Machine-learning estimates, not calculations

With surrogate DFT-r2SCAN, we obtain for Ag migration by the interstitial mechanism in MgO (Fm-3m) (rock-salt, charge +2) a migration barrier of 0.93 eV.
With ML-predicted DFT-r2SCAN, we obtain for diffusion of the Ba_Ga-V_Ga complex in gallium(III) antimonide (GaSb) (q=-2) a migration barrier of 2.08 eV.